Within ML-r2SCAN, the NbN/c-BN(110) interface is found to have a γ_int of 2.69 J/m^2.